Within ML-RPBE, the (100) face of ScCoGe [Imm2] is found to have an adsorption energy of N by RPBE of -1.30 eV.

Within an ML model of the study of a defect (r²SCAN+rVV10, against HSE06's band edges), the point defect O_i in NbSe2Br2 [P-1] (remark: further charges may be stable) is found to have a defect's formation energy in mid-gap, under the growth that favours it of 1.90 eV.

The (11-1) face of LiBi3Se5 [C2/m] was studied in ML-r²SCAN+rVV10, where its surface energy equals 0.40 J/m².

Within ML-r²SCAN+rVV10 with HSE06 band edges, an Os (0001)/X2 oxyorthosilicate-structured Y2SiO5 (−111) stack is found to have an electron barrier of 3.27 eV.